Estimated by a model fitted to DFT

Compound  System  Functional  Binding energy for P(O)^{+3} + V(Ga)^{+1} ⇌ (P(O)–V(Ga))^{+4} (energy cost of separating the pair) [eV]
monoclinic Ga2O3  P-vacancy pair (P(O)–V(Ga))  ML-HSE  8.28